Estimated by a model fitted to DFT

ML-r2SCAN+rVV10 run on WC(11-20) [P-6m2] deposited on W(100) [Pm-3n] finished: W_sep = 6 J/m^2
ML-r2SCAN+rVV10 run on TaAs(103) [I41md] deposited on V3Ge(100) [Pm-3n] finished: W_sep = 3 J/m^2
ML-r2SCAN+rVV10 run on NbIr(110) [P4/mmm] deposited on Ni3Si(100) [Pm-3m] finished: W_sep = 5.4 J/m^2
ML-r2SCAN+rVV10 run on Ba3SnO(110) [Pm-3m] deposited on CuGaSe2(110) [I-42d] (remark: this method failed a lab check: work of separation) finished: W_sep = 1.3 J/m^2
ML-r2SCAN+rVV10 run on LaH2(111) [Fm-3m] deposited on PtTe(0001) [R-3m] finished: W_sep = 2 J/m^2
ML-r2SCAN+rVV10 run on Ta2N(10-10) [P-31m] deposited on LiTl(110) [Pm-3m] finished: W_sep = 2.3 J/m^2
ML-r2SCAN+rVV10 run on FeNi(001) [P4/mmm] deposited on BAs(100) [F-43m] (remark: this method failed a lab check: work of separation) finished: W_sep = 3.6 J/m^2
ML-r2SCAN+rVV10 run on LaRh(010) [Cmcm] deposited on Cu(100) [Fm-3m] finished: W_sep = 2.3 J/m^2
ML-r2SCAN+rVV10 run on I4/mmm Pt2Si(100) on I-42d CaGeN2(001) (remark: this method failed a lab check: work of separation) finished: W_sep = 2.4 J/m^2
ML-r2SCAN+rVV10 run on Sn(110) [I41/amd] deposited on CaPdF6(11-20) [R-3] (remark: this method failed a lab check: work of separation) finished: W_sep = 2.3 J/m^2
ML-r2SCAN+rVV10 run on Nb4AlC3(0001) [P63/mmc] deposited on TaIr3(100) [Pm-3m] finished: W_sep = 6.2 J/m^2
ML-r2SCAN+rVV10 run on I-42d CuAlS2(101) on R-3m B6P(01-12) finished: W_sep = 1.9 J/m^2
ML-r2SCAN+rVV10 run on RuB2(100) [Pmmn] deposited on Nb(110) [Im-3m] finished: W_sep = 5 J/m^2
ML-r2SCAN+rVV10 run on W(110) coating on MgF2(101) (rutile structure) (remark: this method failed a lab check: a work of adhesion's change between two substrates) finished: W_sep = 0.8 J/m^2
ML-r2SCAN+rVV10 run on Fd-3m LaNi2(111) on Fm-3m Xe(100) (remark: this method failed a lab check: work of separation) finished: W_sep = 0.2 J/m^2
ML-r2SCAN+rVV10 run on ThN(100) [Fm-3m] deposited on TlSbTe2(11-20) [R-3m] (remark: this method failed a lab check: work of separation) finished: W_sep = 1.4 J/m^2